Read every value below as a machine-learned estimate of what the stated method would give, not as a calculation or measurement. Some random noise has been added.

Within the ML-r2SCAN approximation, the interface segregation energy (referenced to the dopant inside the semiconductor, negative if the best interface site attracts it) for N at an interstitial site at an interface site in the PtGa2/Ge(111) stack (remark: an idealized interface) takes the value -0.5 eV.
Density functional theory with ML-r2SCAN puts the interfacial segregation energy (energy at the preferred interface site, taking the semiconductor interior as zero) for an interstitial Ti atom at the interface that Ge(001) forms with Sc (remark: an idealized interface) at -1.4 eV.
The trap binding energy (last interstitial only, all species neutral, positive if trapped) that ML-HSE06 assigns to germanium containing an extra Co atom between lattice sites attached to a vacant site bordered by one Bi in substitutional positions is about 2.7 eV.
The value we adopt for the ML-HSE06 binding energy (separated minus paired, all defects neutral) of Si (Fd-3m) with a single Na atom replacing Si sitting right next to C at an interstitial site is about 3.09 eV.
We consider LaAlO3 (R-3c) containing the Ti_Al substitutional defect and a single As atom replacing O as nearest neighbours (remark: all defects neutral), for which the ML-HSE06 defect-defect binding energy is about 3.5 eV.
[ML-r2SCAN] The relaxed separation work for Ag(111) bonded to TeO2(101) (paratellurite structure) with a sheet density of 4.6e14 Ti atoms per cm² in between (remark: not checked against measurements) is 0.2 J/m².
In the ML-HSE06 description of a pair of adjacent defects in HfO2 (Pca21) comprising a single W atom replacing Hf and an interstitial H atom, the neutral-state binding energy is about 3.9 eV.
